formula  symmetry  theory  double refraction at long wavelengths
BaSr₅LiSb₅  #194  ML-r2SCAN+rVV10 shifted to the HSE06 gap  0.11
AgNp(CO₃)₂  #15  ML-r2SCAN shifted to the HSE06 gap  0.14
CsBiMgTe₃  #63  ML-r2SCAN+rVV10 shifted to the HSE06 gap  0.5
BaLuAuSe₃  #63  ML-r2SCAN+rVV10 shifted to the HSE06 gap  0.08